Surrogate-model predictions

film of LiGa(110) on LuRh2(110) by ML-estimated r2SCAN+rVV10 => work of separation 2.9 J/m²
film of Nb3Te(100) on FeRh(100) by ML-estimated r2SCAN+rVV10 => work of separation 4.02 J/m²
film of Ag3Sn(100) on TiTe2(0001) by ML-estimated r2SCAN+rVV10 => work of separation 0.66 J/m²
film of Nb3Se4(10-10) on Sb2Se3(100) by ML-estimated r2SCAN+rVV10 (remark: this method failed a lab check: work of separation) => work of separation 0.86 J/m²